Rough figures, taken from calculations and perturbed at random.

We consider Sb in place of N at the interface of In0.25Ga0.75N on GaN(0001) (2.85×10¹⁴ per cm²), for which the approximate r²SCAN bulk-to-interface segregation energy ΔE_seg (In₀.₂₅Ga₀.₇₅N bulk reference) is -0.2 eV.
Applied to S substituting for Ge or Si at the Si₀.₇₅Ge₀.₂₅/Si(110) heterointerface (incorporated dose: 0.6x10^14 at/cm2) (remark: the alloy is an ordered stand-in), approximate r²SCAN gives the ΔE_seg (bulk Si → interface) as about -0.14 eV.
With the approximate HSE functional, the ΔE_seg (bulk Si → interface) for Ga substituting for Ge or Si at the Si₀.₅Ge₀.₅/Si(111) heterointerface (incorporated dose: 1.95x10^14 at/cm2) (remark: the alloy is an ordered stand-in) works out to -0.35 eV.
For a system consisting of Al in place of Ge or Si at the interface of Si0.75Ge0.25 on Si(001) (1.69×10¹⁴ per cm²) (remark: the alloy is an ordered stand-in), the approximate HSE bulk-to-interface segregation energy ΔE_seg (Si₀.₇₅Ge₀.₂₅ bulk reference) is 0.02 eV.
The approximate r²SCAN bulk-to-interface segregation energy ΔE_seg (In₀.₂₅Ga₀.₇₅As bulk reference) for Mn in place of Ga or In at the interface of In0.25Ga0.75As on GaAs(001) (1.56×10¹⁴ per cm²) is about 0.0 eV.
